Estimates for ideal, clean interfaces

P6/mmm La₁₀Si₈O₃(101̄0)/P4/mmm NbIr(101) / ML-predicted r2SCAN+rVV10 / separation work: 3.05 J m⁻²